V3WO4(PO4)4 (No. 3) / ML-HSE06 hybrid DFT / predicted E_gap 2.0 eV
Cs3K7Zn4Hf4Te17 (No. 160) / ML-HSE06 hybrid DFT / predicted E_gap 1.3 eV
CuPdO4 (No. 65) / ML-HSE06 hybrid DFT / predicted E_gap 0.0 eV
InSi4C4N (Pmc21) / ML-HSE06 hybrid DFT / predicted E_gap 2.8 eV
RbHg4In2Ga3Se6S6 (No. 1) / ML-DD-RSH-CAM with spin-orbit coupling / predicted E_gap 2.3 eV
AlTaO4 (I41md) / ML-GW (G0W0 from r2SCAN) / predicted E_gap 4.9 eV
CaGa(HPO4)(PO4)·2H2O (No. 4) / ML-HSE06 hybrid DFT / predicted E_gap 6.9 eV
YbNd7Mo7WO28 (No. 75) / ML-HSE06 hybrid DFT (remark: 4f levels left out) / predicted E_gap 1.0 eV
Bi4Ge3O12 (P-1) / ML-HSE06 hybrid DFT / predicted E_gap 4.4 eV
Cs3Ni10Bi6Sb4S2 (No. 99) / ML-HSE06 hybrid DFT / predicted E_gap 0.0 eV
ordered Mg0.8Zn0.2O (No. 12) / ML-HSE06 hybrid DFT / predicted E_gap 5.5 eV
Pt2SnO6 (No. 162) / ML-HSE06 hybrid DFT / predicted E_gap 2.4 eV